Learned estimates of DFT results for possibly hypothetical materials

| Formula | Space group | Theory | Result |
|---|---|---|---|
| cubic K2Se (111) covered by cubic LaMg (100) | - | ML-r2SCAN+rVV10 | shortest distance across 3.1 Å |
| Mg4KBiAs4 | Pmmn | ML-DFT (r2SCAN) | cohesive energy 2.8 eV/atom |